1. As1 Ge1 O6 Y1 (space group P-31c): ML-r2SCAN and HSE06 electronic permittivity 3.51
2. LaCa2TaN4 (space group Pmn21): ML-HSE06 electronic permittivity 4.99
3. cubic perovskite KUO3: ML-HSE06 electronic permittivity 4.07
4. Ca2 Li10 O7 (space group P2_1): ML-HSE06 electronic permittivity 2.88
5. B1 H5 O7 P2 (space group P6_3mc): ML-HSE06 electronic permittivity 2.28
6. Li12InB3S12 (space group R3m): ML-r2SCAN electronic permittivity by r2SCAN 3.65
7. C8H19NO8 (space group P-1): ML-r2SCAN electronic permittivity by r2SCAN 2.37
8. Be2 S3 Zn1 (space group P1): ML-r2SCAN electronic permittivity 5.16
9. Cs1 Ga1 Sb4 (space group Pnma): ML-HSE06, on the structure from r2SCAN+rVV10 electronic permittivity in HSE06 11.5
10. Ba3 P4 Sb2 (space group P2_1/c): ML-HSEsol electronic permittivity 9.2
11. Be1 Cd2 Se3 (space group Cmc2_1): ML-r2SCAN electronic permittivity by r2SCAN 6.22
12. ordered Mg0.5Zn0.5P2 (space group P4_1): ML-r2SCAN and r2SCAN+rVV10 electronic permittivity 7.83
13. Hg1 Ir1 Mn1 O6 (space group P312): ML-r2SCAN+U and HSE06 electronic permittivity 9.0
14. SrMg6Pb3O10 (space group P-1): ML-r2SCAN electronic permittivity 4.42
15. Ba1 O5 Ti2 (space group Cmce): ML-HSE06, on the structure from r2SCAN+U electronic permittivity 4.64
16. Nd2 O4 Sr1 (space group Pnma): ML-r2SCAN electronic permittivity 4.08
17. F3 N1 O1 (space group P-3m1): ML-HSE06 electronic permittivity 1.88
18. Ac1 N7 Si4 Sr1 (space group P6_3mc): ML-HSE06 electronic permittivity 4.61
19. F2 Mg1 O6 S2 (space group P-3): ML-HSE06 electronic permittivity 2.08
20. Be3 Ga7 K1 S12 Te2 (space group Pmc2_1): ML-r2SCAN electronic permittivity by r2SCAN 5.49
21. Y11OsF36 (space group P1): ML-r2SCAN electronic permittivity 2.64
22. CuRbGaF6 (space group P312): ML-r2SCAN electronic permittivity 2.12
23. Hf1 O5 Sr3 (space group P-1): ML-HSE06 electronic permittivity 3.45
24. Hg1 In1 Li1 S3 (space group Cm): ML-r2SCAN electronic permittivity by r2SCAN 5.73
25. Al1 B2 Nd1 O6 (space group R-3): ML-HSE06 electronic permittivity 3.18
26. Cu4 O9 Sc2 (space group C2/c): ML-r2SCAN+U and HSE06 electronic permittivity 7.97
27. H1 S1 Tl1 (space group Pnma): ML-r2SCAN electronic permittivity 6.92
28. Be7 O11 Si2 (space group C222): ML-r2SCANh electronic permittivity 2.84
29. Ca1 Ga8 Ge1 Hg2 S8 Te8 (space group P-4): ML-r2SCAN+rVV10 and HSE06 electronic permittivity 7.39
30. Al22 Mg7 O40 (space group Cm): ML-r2SCAN electronic permittivity 2.88
31. F12 In3 K1 Rh4 (space group P222): ML-r2SCAN+U and HSE06 electronic permittivity 4.31
32. CdF2 (space group P42/mnm): ML-HSE06 electronic permittivity 2.28